Q: What does ML-r²SCAN give for Mg₃Cd₃GePt₆Rh₂ (R3m)?
A: The cohesive energy is 4.35 eV per atom.

Task: estimate the ML-r2SCAN+SOC result for K₆Y₃Bi₂AsSe₁₂ (P1̄).
Answer: spin-orbit-induced spin splitting in the conduction band 0.0 meV